At the ML-r2SCAN level, tetragonal AgPd6Cr (P4/mmm) shows a lowest unscreened intraband plasma energy over electric-field directions of 3.56 eV.

At the ML-r2SCAN+U level, monoclinic NiCuBaF7 (C2) shows an effective mass of electrons along the crystallographic c axis of 9.7 m_0.

According to ML-r2SCAN, tetragonal PtRu9Fe3Zn3 (P42/mmc) has an elastic constant C66 of 96.4 GPa.

At the ML-r2SCAN level, monoclinic Ga5Sc22Y5O48 (C2) shows an inverse volume compressibility of 171 GPa.

At the ML-r2SCAN level, orthorhombic Au7In5YPm2 (Pmm2) shows an elastic modulus (E) of 77 GPa.

At the ML-r2SCAN+U+rVV10 shifted to the HSE06 gap level, triclinic Mo2Cr6Br3Cl13 (P1) shows a n(589 nm) of 2.13.

At the ML-r2SCAN+rVV10 level, monoclinic Si11H13F3O7 (P21) shows a DOS effective mass m*_DOS (holes) of 5.3 m_0.

According to ML-r2SCAN+U, LaCr2PO6 (R3) has an electron mass m* in the basal (ab) plane of 4.6 m_0.